Within ML-DFT (r2SCAN), the (110) surface plane of Sr-Zn-Ga compound Sr2ZnGa5 (Cm) is found to have a workfunction of 3.22 eV.

Within ML-r²SCAN+U+rVV10, the (01-15) surface plane of LuCuCo2O4 (lutetium copper cobalt oxide) (P-3m1) is found to have an ionization potential of 4.63 eV.

Within ML-hybrid DFT (HSE06), CuTi11O24 (C222) is found to have a heat of formation of -2.93 eV per atom.

Within ML-HSE06 with spin–orbit coupling, Al0.625Ga0.375As0.4375P0.5625/Al0.1875Ga0.8125As on GaAs(001) (remark: this method failed a lab check) is found to have a band offset CBM(Al0.1875Ga0.8125As) − CBM(Al0.625Ga0.375As0.4375P0.5625) of 0.10 eV.